Estimated by a model fitted to DFT

crystal & functional & remark & result \\
\hline
Co₂FeGa (100) on PdSb₂ (100) & surrogate r2SCAN+rVV10 & - & ideal work of separation (W_sep) 2.47 J/m2 \\
ScB₂ (101̄1) on Mg₂SiO₄ (100) & surrogate r2SCAN+rVV10 & this method failed a lab check: work of separation & ideal work of separation (W_sep) 1.19 J/m2 \\
TaRu (110) on Ti₆O (0001) & surrogate r2SCAN+rVV10 & - & ideal work of separation (W_sep) 4.9 J/m2 \\
RuO₂ (101) on Cu₃Sn (021) & surrogate r2SCAN+rVV10 & - & ideal work of separation (W_sep) 1.47 J/m2 \\
CaO₂ (001) on LaSF (001) & surrogate r2SCAN+rVV10 & - & ideal work of separation (W_sep) 0.42 J/m2 \\
Hf (0001) in contact with VSi-ended V₃Si (001) (A15 structure) & surrogate r2SCAN+rVV10 & this method has passed no lab check, and failed one on pairs that react & separation work 4.29 J/m2 \\
Pm-3m NbIr3(100) on I4/mmm Sr2ZnN2(001) & surrogate r2SCAN+rVV10 & this method failed a lab check: work of separation & ideal work of separation (W_sep) 3.23 J/m2 \\
Cmcm ScSi(010) on I4/mmm Y2BiO2(001) & surrogate r2SCAN+rVV10 & - & ideal work of separation (W_sep) 1.69 J/m2 \\
VN (100) on CaMg₂Bi₂ (0001) & surrogate r2SCAN+rVV10 & this method failed a lab check: work of separation & ideal work of separation (W_sep) 0.86 J/m2 \\
Co₂MnGe (110) on Sr₂PdO₃ (001) & surrogate r2SCAN+rVV10 & this method failed a lab check: work of separation & ideal work of separation (W_sep) 1.31 J/m2 \\
Pm-3m LaZn(110) on Fm-3m Cs2GeF6(110) & surrogate r2SCAN+rVV10 & this method failed a lab check: work of separation & ideal work of separation (W_sep) 0.52 J/m2 \\
LaS (100) on HfC (100) & surrogate r2SCAN+rVV10 & - & ideal work of separation (W_sep) 1.19 J/m2 \\
Y₃Ge₅ (011) on rhombohedral Al₂O₃ (112̄3) & surrogate r2SCAN+rVV10 & this method failed a lab check: work of separation & ideal work of separation (W_sep) 1.65 J/m2 \\
Pm-3m TiIr3(110) on Pnma GdAlO3(001) & surrogate r2SCAN+rVV10 & this method failed a lab check: work of separation & ideal work of separation (W_sep) 3.07 J/m2 \\
cubic LaAlO₃ (110) on FeP₂ (010) & surrogate r2SCAN+rVV10 & - & ideal work of separation (W_sep) 1.18 J/m2 \\
TiAl (001) on Mo₂GaC (101̄2) & surrogate r2SCAN+rVV10 & - & ideal work of separation (W_sep) 5 J/m2 \\
I4/mcm W2B(211) on Pm-3m BaSnO3(100) & surrogate r2SCAN+rVV10 & this method failed a lab check: work of separation & ideal work of separation (W_sep) 2.57 J/m2 \\
Bi₁₂GeO₂₀ (100) on TlAlF₄ (001) & surrogate r2SCAN+rVV10 & - & ideal work of separation (W_sep) 0.42 J/m2 \\
Sb (0001) on SrSn₂As₂ (0001) & surrogate r2SCAN+rVV10 & - & ideal work of separation (W_sep) 0.6 J/m2 \\
LiGa (110) on Cu₂ZnSiTe₄ (110) & surrogate r2SCAN+rVV10 & this method failed a lab check: work of separation & ideal work of separation (W_sep) 0.98 J/m2 \\
Cu₁₅Si₄ (110) on TaGe₂ (101̄0) & surrogate r2SCAN+rVV10 & - & ideal work of separation (W_sep) 3.1 J/m2 \\
Zr₂Si (101) on triclinic HfZrO₄ (110) [baddeleyite (110)] & surrogate r2SCAN+rVV10 & this method failed a lab check: work of separation & ideal work of separation (W_sep) 2.12 J/m2 \\
R-3m RbLaS2(10-11) on I-42d MgSiAs2(110) & surrogate r2SCAN+rVV10 & - & ideal work of separation (W_sep) 0.68 J/m2 \\
ScRh₃ (111) on PaIr₃ (111) & surrogate r2SCAN+rVV10 & - & ideal work of separation (W_sep) 5.19 J/m2 \\
Ni (001) in contact with HfN (110) (rock salt structure) & surrogate r2SCAN+rVV10 & this method has passed no lab check, and failed one on pairs that react & separation work 4.02 J/m2 \\
Cu₂CdSnS₄ (001) on Cu₃NbSe₄ (110) & surrogate r2SCAN+rVV10 & - & ideal work of separation (W_sep) 0.53 J/m2 \\
YP (100) on NaCl (100) & surrogate r2SCAN+rVV10 & this method failed a lab check: work of separation & ideal work of separation (W_sep) 0.79 J/m2 \\
PaN (100) on Mo₂C (111) & surrogate r2SCAN+rVV10 & - & ideal work of separation (W_sep) 3.55 J/m2 \\
ScRh₃ (100) on PtS (101) & surrogate r2SCAN+rVV10 & this method failed a lab check: work of separation & ideal work of separation (W_sep) 2.87 J/m2 \\
Pm-3m ScRh3(100) on Pm-3m NdZn(100) & surrogate r2SCAN+rVV10 & - & ideal work of separation (W_sep) 4.06 J/m2 \\
F-43m BeS(110) on C2/c LaNbO4(110) & surrogate r2SCAN+rVV10 & - & ideal work of separation (W_sep) 0.85 J/m2 \\
Rh (100) on LaCuO₃ (101̄4) & surrogate r2SCAN+rVV10 & - & ideal work of separation (W_sep) 2.95 J/m2 \\